Values estimated by a neural network for possibly hypothetical materials.

At the ML-r²SCAN+U level, the interchange of one Na atom and one Mo atom in trigonal NaBaMoF6 in No. 149 (charge: 0) shows a swap energy ΔE_swap for two nearby atoms of 1.3 eV.
At the ML-r²SCAN+rVV10 level, triclinic TeMn2InBr4 in No. 1 shows a formation energy from the elements of -0.9 eV atom⁻¹.
According to ML-r²SCAN+U, the (100) surface of FeAlO(PO4) in P21/c (from the bulk band edges) has a valence band maximum below the vacuum level of 6.7 eV.
At the ML-HSE06 level, a (111)-oriented surface of orthorhombic TlCuPaSe3 in No. 63 (from the bulk band edges) shows a valence band maximum below the vacuum level of 5.2 eV.
At the ML-HSE06 level, tetragonal Sr2Ta5O9 in No. 123 shows a predicted bandgap energy of 0.0 eV.
According to ML-r2SCAN, a (122)-oriented surface of orthorhombic PrHfN2 in No. 59 has a WF of 2.3 eV.
At the ML-RPBE level, a (01-12)-oriented surface of rhombohedral TlTiS2 in No. 166 shows a RPBE adsorption energy of H of 0.5 eV.
According to ML-r²SCAN+rVV10 with HSE06 band edges, an oxygen vacancy in orthorhombic Ge2OS in No. 26 (remark: further charges may be stable) has a (+1/0) defect level above the top of the valence band of 0.4 eV.